Learned estimates of DFT results for possibly hypothetical materials (not first-principles results):

[ML-r2SCAN] CoNiFe4O8 (R3m): Θ_CW = -671 K
[ML-r2SCAN] Y6NbS5 (C2/m): v_l = 5.69 km s⁻¹